Machine-learning estimates, not calculations

## hexagonal lanthana (space group P-3m1, trigonal), niobium–vacancy defect pair (Nb<sub>La</sub>–V<sub>O</sub>)
ML-predicted DFT-HSE06 results
binding energy (positive if they attract) (between neutral defects): 0.37 eV